Machine-learning estimates, not calculations

With estimated HSE06, we obtain for a pair made of an Al substitutional on C and a vanadium substitutional on Si in 4H-silicon carbide an E_bind for (Al_C-vanadium_Si)^{+1} from Al_C^{0} + vanadium_Si^{+1} (energy released on pairing) of 1.14 eV.

With surrogate HSE06, we obtain for the first-neighbour pair formed by Se occupying one O site and Al on the Hf sublattice in HfO2 in Pca21 a neutral complex dissociation energy of 2.05 eV.

Calculations on Li on Zr's site next to interstitial F in monoclinic ZrO2 with ML-HSE06 yield a binding energy associated with Li_Zr(-1) + F_i(-1) → Li_Zr–F_i(-2) of 1.41 eV.

Calculations on As on O's site next to Si on Al's site in θ-Al2O3 with ML-predicted HSE06 yield a binding energy (positive if they attract) (As_O(+1) + Si_Al(+1) → As_O–Si_Al(+2)) of -0.27 eV.

Calculations on K on Si's site next to interstitial H in α-quartz SiO2 in P3221 with ML-estimated HSE06 yield an association energy for K_Si(-3) + H_i(+1) → K_Si–H_i(-2) of 4.27 eV.

Calculations on a single Li interstitial next to the Hf_Ga substitutional defect in wurtzite GaN with ML-estimated HSE06 yield an equilibrium binding energy at the valence band's top of -0.39 eV.

With ML-HSE06, we obtain for the Ba_Si-Cr_i pair in c-Si a binding energy with pair and constituents neutral of 1.56 eV.

With surrogate HSE06, we obtain for the O_C-C_i complex in diamond a fixed-charge binding energy for O_C(-1) + C_i(-1) → O_C–C_i(-2) of 4.83 eV.

Calculations on Al on Zn's site next to S on O's site in wurtzite ZnO in P63mc with estimated HSE06 yield an equilibrium binding energy at the conduction band's bottom of -0.33 eV.

Calculations on the B_Hf-La_Zr complex in Hf0.5Zr0.5O2 in hafnia's polar orthorhombic form, with Hf and Zr in alternate (001) planes with surrogate HSE06 yield a charge-conserving binding energy for B_Hf(+1) + La_Zr(0) → B_Hf–La_Zr(+1) of 1.71 eV.

With ML-predicted HSE06, we obtain for a single C interstitial paired with an extra Cr atom between lattice sites at nearest-neighbour distance in bixbyite In2O3 a binding energy for all-neutral constituents of 1.47 eV.

With ML-predicted HSE06, we obtain for the Ca_In-Ga_P complex in zinc-blende InP a pair binding energy at total charge -1 of 0.19 eV.

Calculations on the Zn_B-V_B pair in BN in F-43m with surrogate HSE06 yield a binding energy for Zn_B(-1) + v_B(-2) → Zn_B–v_B(-3) of -0.48 eV.

Calculations on a single N atom replacing O immediately neighbouring Na occupying one Zn site in InGaZnO4 in P2/m (an ordered alloy) with ML-HSE06 yield a fixed-charge binding energy (q = +4) of 2.17 eV.